Surrogate-model predictions

Compound, Space group, Case, Theory, Result
bixbyite Y2O3, -, nearest-neighbor pair of Zn on the Y site and P on the Y site, surrogate HSE06, binding energy (positive if they attract) (Fermi level at the conduction band's bottom) -0.82 eV
beta-Si3N4, P63/m, Ge_Si-Y_Si complex, ML-estimated HSE06, energy gain upon Ge_Si(-2) + Y_Si(-1) → Ge_Si–Y_Si(-3) -0.58 eV
rutile SnO2, -, C replacing a Sn atom beside Ag substituting for Sn, ML-HSE06, neutral complex dissociation energy 1.44 eV
monoclinic ZrO2, P21/c, In occupying one Zr site next to Al on the Zr sublattice, estimated HSE06, fixed-charge binding energy for Al_Zr(0) + In_Zr(0) → Al_Zr–In_Zr(0) 1.53 eV
bixbyite In2O3, Ia-3, interstitial chlorine beside a S_O substitution, surrogate HSE06, stabilization energy of the pair in S_O(0) + Cl_i(+1) → S_O–Cl_i(+1) 0.24 eV
theta-Al2O3, C2/m, nearest-neighbour configuration of La at a site normally held by Al and a vacancy left by a missing O atom, ML-predicted HSE06, binding energy of the complex formed via La_Al(0) + v_O(-1) → La_Al–v_O(-1) 1.31 eV
diamond, -, Ge on C's site next to Sb on C's site, ML-predicted HSE06, binding energy (positive if they attract) (Fermi level at mid-gap) -2.87 eV
hexagonal GaN, -, nearest-neighbor pair of a Ni_i interstitial and a P_N substitution, ML-estimated HSE06, binding energy (Fermi level at the valence band's top) 0.18 eV
hexagonal La2O3, -, nearest-neighbor pair of substitutional Ta on the La sublattice and an As atom occupying an O site, ML-estimated HSE06, binding energy (positive if they attract) (between neutral defects) 2.94 eV
rutile GeO2, P42/mnm, substitutional S on the O sublattice paired with interstitial F, ML-estimated HSE06, binding energy when E_F lies at the conduction band's bottom 0.33 eV
monoclinic HfO2, -, first-neighbour pair formed by Li at a site normally held by Hf and the O_i defect, surrogate HSE06, stabilization energy of the pair in Li_Hf(-1) + O_i(0) → Li_Hf–O_i(-1) 1.55 eV
rhombohedral LaAlO3, -, Ga atom occupying a La site next to Na on the Al site, estimated HSE06, fixed-charge binding energy for Ga_La(0) + Na_Al(+2) → Ga_La–Na_Al(+2) 1.2 eV
HfZrO4, Pc, "Si on Zr's site next to interstitial F, an ordered alloy", surrogate HSE06, "energy lowering upon pairing, Si_Zr(-2) + F_i(-1) → Si_Zr–F_i(-3) 0.29 eV"
fluorite CaF2, -, C on F's site next to Na on Ca's site, ML-predicted HSE06, binding energy of the pair in charge state -1 0.28 eV
"crystalline InGaZnO4, with Ga and Zn ordered in rows", -, nearest-neighbor pair of the indium vacancy and hafnium substituting for zinc, ML-HSE06, binding energy at E_F = mid-gap 2.07 eV
"zircon, ZrSiO4", -, Cd in place of one Zr atom paired with a La_Zr substitution, estimated HSE06, binding energy (positive if they attract) (Cd_Zr(-1) + La_Zr(-1) → Cd_Zr–La_Zr(-2)) -0.06 eV
zinc-blende GaAs, F-43m, complex of a single W atom replacing Ga and a single H interstitial at nearest-neighbour separation, surrogate HSE06, binding energy with the Fermi level at mid-gap 0.78 eV
germanium, -, K interstitial as a nearest neighbour of the N interstitial, estimated HSE06, energy released by the reaction K_i(+1) + N_i(0) → K_i–N_i(+1) 0.56 eV
zinc-blende BAs, -, Hf_B-Mo_B pair, ML-HSE06, binding energy in the neutral charge state 0.38 eV
wurtzite AlN, P63mc, Ag at an Al site next to Y in place of one Al atom, estimated HSE06, binding energy (attraction positive) for Ag_Al(0) + Y_Al(0) → Ag_Al–Y_Al(0) 0.21 eV
2H-WSe2, P63/mmc, Cl substituting for Se paired with Sr at a site normally held by W at nearest-neighbour distance, ML-predicted HSE06, binding energy in the neutral charge state 2.26 eV
bulk hexagonal BN, -, nearest-neighbor pair of a Nb_B substitution and N replacing a B atom, estimated HSE06, "energy lowering upon pairing, N_B(-1) + Nb_B(-1) → N_B–Nb_B(-2) 2.47 eV"
4H-SiC, -, Ge_C substitution next to a tin atom occupying a silicon site, ML-predicted HSE06, binding energy of the complex formed via Ge_C(+1) + Sn_Si(0) → Ge_C–Sn_Si(+1) -0.16 eV
wurtzite ZnO, P63mc, 1NN complex of Re at a site normally held by Zn with a single Ga atom replacing Zn, surrogate HSE06, binding energy (positive if they attract) (Ga_Zn(+1) + Re_Zn(+1) → Ga_Zn–Re_Zn(+2)) -0.48 eV